A fitted model's guesses for known or invented materials

- CuMnSiS4 in C2/m: ML-r2SCAN meta-GGA 13 component of the elastic stiffness tensor in Voigt notation 48 GPa
- SrMn2Ni3 in P4/mmm: ML-r2SCAN meta-GGA 13 component of the elastic stiffness tensor in Voigt notation 55 GPa